Surrogate-model predictions

Task: estimate the ML-estimated r2SCAN+rVV10 result for a Ba2ZnN2(001) [I4/mmm]/AlInAs2(001) [P-4m2] [zincblende (100)] junction.
Answer: work of separation per unit area 1.35 J/m²

Task: estimate the ML-estimated r2SCAN+rVV10 result for Fd-3m LaRh2(100) on I-42d CdSnAs2(100) (remark: this method failed a lab check: work of separation).
Answer: work of separation per unit area 2.29 J/m²

Q: What does ML-estimated r2SCAN+rVV10 give for a Mo2N(001) [I4_1/amd]/SrZn2P2(0001) [P-3m1] junction (remark: this method failed a lab check: work of separation)?
A: The work of separation per unit area is 1.62 J/m².

Q: What does ML-estimated r2SCAN+rVV10 give for Cmcm TiSi2(010) on Fm-3m PbTe(100) (remark: this method failed a lab check: work of separation)?
A: The work of separation per unit area is 1.31 J/m².

Task: estimate the ML-estimated r2SCAN+rVV10 result for a film of Pb(111) on corundum-structured Al2O3(11−20) (remark: this method failed a lab check: a work of adhesion's change between two substrates).
Answer: interface separation energy 0.47 J/m²

Task: estimate the ML-estimated r2SCAN+rVV10 result for Fm-3m CoSi2(111) on Pm-3m Fe4N(100).
Answer: work of separation per unit area 4.17 J/m²

Q: What does ML-estimated r2SCAN+rVV10 give for a Mo2GaC(0001) [P6_3/mmc]/Cu3Al(001) [Pmmn] junction?
A: The work of separation per unit area is 4.36 J/m².

Task: estimate the ML-estimated r2SCAN+rVV10 result for a film of Rh(001) on LaInO3(100) (remark: this method failed a lab check: a work of adhesion's change between two substrates).
Answer: interface separation energy 2.12 J/m²

Task: estimate the ML-estimated r2SCAN+rVV10 result for a TiGe2(111) [Fddd]/YH2(111) [Fm-3m] junction.
Answer: work of separation per unit area 1.81 J/m²

Task: estimate the ML-estimated r2SCAN+rVV10 result for a film of Sc(0001) on baddeleyite-structured ZrO2(−111) (remark: this method failed a lab check: a work of adhesion's change between two substrates).
Answer: interface separation energy 2.32 J/m²

Q: What does ML-estimated r2SCAN+rVV10 give for a Fe(100) [Im-3m]/SiC2N4(100) [Pn-3m] junction (remark: this method failed a lab check: work of separation)?
A: The work of separation per unit area is 1.73 J/m².

Q: What does ML-estimated r2SCAN+rVV10 give for a Fe(110) [Im-3m]/ZrO2(001) [P4_2/nmc] junction (remark: this method failed a lab check: work of separation)?
A: The work of separation per unit area is 1.78 J/m².